Provenance: each value below was estimated by a machine-learned model emulating the named method, and none was calculated or measured. Some random noise has been added.

For reference, the ML-estimated HSE06 total binding energy (energy released on assembling the neutral cluster from isolated neutral defects) for the SnTe2V complex in Si-I is 6.47 eV.
Method: ML-estimated HSE06; property: E_b (positive means attraction) for neutral pair from neutral constituents; structure: the complex formed by a Cu interstitial and a Bi-for-Ge substitution in zinc-blende Si0.5Ge0.5 (F-43m, compositionally ordered alloy); value: about 0.2 eV.
For a vacant site bordered by one P and three Sb in substitutional positions in diamond-cubic Ge (Fd-3m) (remark: all defects neutral), the ML-estimated HSE06 total vacancy-dopant binding energy is 6.04 eV.
Our ML-estimated HSE06 estimate of the E$_{bind}$ for neutral pair from neutral constituents (energy released on pairing) for Nb on Si's site next to S on Si's site in diamond cubic Si (Fd-3m) is 2.5 eV.
The ML-estimated HSE06 binding energy E$_{b}$ for neutral pair from neutral constituents (positive if bound) for $\mathrm{Be_{Si}}$-$\mathrm{O_{Ge}}$ in zinc-blende Si$_{0.5}$Ge$_{0.5}$ (modeled as an ordered alloy) is 1.63 eV.
Result for an interstitial boron atom added to the vacancy-dopant cluster Be3V in diamond cubic Si (remark: all defects neutral), ML-estimated HSE06 level, incremental interstitial binding energy: 2.95 eV.
Using ML-estimated HSE06, we find that the binding energy (positive if they attract) (between neutral defects) for the complex formed by a substitutional bismuth dopant and a substitutional molybdenum dopant in germanium (Ge) is about 0.88 eV.
When the W-Zn pair (W_i–Zn_Ge) in germanium is treated with ML-estimated HSE06, the binding energy of the complex (energy cost of separating the pair) for neutral pair from neutral constituents is 1.6 eV.
This section concerns the Ta_i defect added to a vacancy decorated with two Sb on adjacent substitutional sites in silicon, whose trapping energy (energy released when the neutral cluster binds one more neutral interstitial) in ML-estimated HSE06 is about 2.81 eV.
The ML-estimated HSE06 prediction for the complex binding energy (neutral pair from neutral constituents, positive if bound) of the Al–Zn complex (Al_Si–Zn_i) in zincblende SiGe (ordered alloy) is 1.7 eV.
The entry for a single carbon interstitial bound to the dopant-decorated vacancy Te3V in diamond-cubic Ge (Fd-3m, cubic) (remark: all defects neutral) records the ML-estimated HSE06 incremental interstitial binding energy as 0.9 eV.
Next is a vacant site bordered by one Ge and three Mg in substitutional positions in diamond cubic Si (Fd-3m) (remark: all defects neutral), where ML-estimated HSE06 puts the cumulative binding energy at 5.33 eV.
The neutral-interstitial binding energy obtained with ML-estimated HSE06 for the defect in α-germanium made by adding interstitial sodium to a vacancy with three Sn on neighbouring lattice sites is 1.03 eV.
In the case of a dopant-vacancy complex of composition PAs2V in Si, the total neutral-cluster binding energy from ML-estimated HSE06 is 5.4 eV.
Here the pair binding energy (positive means attraction) for neutral pair from neutral constituents for the Ag–Au complex (Agᵢ–Au_{Si}) in zinc-blende SiGe (F4̄3m, cubic, ordered alloy) is given by ML-estimated HSE06 as 1.55 eV.
